{"formula": "Au(100)–monolayer ZrS₂ interface", "xc": "ML-r2SCAN+rVV10 with HSE06 band edges", "remark": "this method failed a lab check", "φ_Bn [eV]": 0.36}
{"formula": "Zr(0001)–monolayer PtTe₂ interface", "xc": "ML-r2SCAN+rVV10 with HSE06 band edges", "remark": "this method failed a lab check", "φ_Bn [eV]": 1.00}
{"formula": "Y(10-10)–monolayer α-In₂Se₃ (tetrahedral In down) interface", "xc": "ML-r2SCAN+rVV10 with HSE06 band edges", "remark": "this method failed a lab check", "φ_Bn [eV]": 0.38}
{"formula": "MoSi₂(110)–monolayer WSi₂N₄ interface", "xc": "ML-r2SCAN+rVV10 with HSE06 band edges", "remark": "this method failed a lab check", "φ_Bn [eV]": 0.83}
{"formula": "TaN(110)–monolayer α-In₂Se₃ (octahedral In down) interface", "xc": "ML-r2SCAN+rVV10 with HSE06 band edges", "remark": "this method failed a lab check", "φ_Bn [eV]": 0.06}
{"formula": "Rh(110)–monolayer MoSe₂ interface", "xc": "ML-r2SCAN+rVV10 with HSE06 band edges", "remark": "this method failed a lab check", "φ_Bn [eV]": 0.87}
{"formula": "Ag(110)–monolayer PtS₂ interface", "xc": "ML-r2SCAN+rVV10 with HSE06 band edges", "remark": "this method failed a lab check", "φ_Bn [eV]": 0.77}
{"formula": "monolayer GaS on Ru(10-10)", "xc": "ML-r2SCAN+rVV10 with HSE06 band edges", "remark": "this method failed a lab check", "φ_Bn [eV]": 0.90}
{"formula": "TaC(100)–monolayer MoSSe (Se side down) interface", "xc": "ML-r2SCAN+rVV10 with HSE06 band edges", "remark": "this method failed a lab check", "φ_Bn [eV]": 0.38}
{"formula": "Ru(0001)–monolayer HfSe₂ interface", "xc": "ML-r2SCAN+rVV10 with HSE06 band edges", "remark": "this method failed a lab check", "φ_Bn [eV]": 0.26}
{"formula": "monolayer SnS on VN(100)", "xc": "ML-r2SCAN+rVV10 with HSE06 band edges", "remark": "this method failed a lab check", "φ_Bn [eV]": 0.60}
{"formula": "Hf(0001)–monolayer MoSSe (Se side down) interface", "xc": "ML-r2SCAN+rVV10 with HSE06 band edges", "remark": "this method failed a lab check", "φ_Bn [eV]": 0.79}